# Estimates from a network trained on simulations for materials that may not exist (not calculations)

formula & space group & theory & least unscreened plasma energy over polarisations [eV] \\
\hline
AuIn$_{4}$As$_{3}$ & #160 & ML-r²SCAN+rVV10 & 1.45 \\
V$_{15}$OsB$_{16}$ & #6 & ML-DFT-r2SCAN & 2.95 \\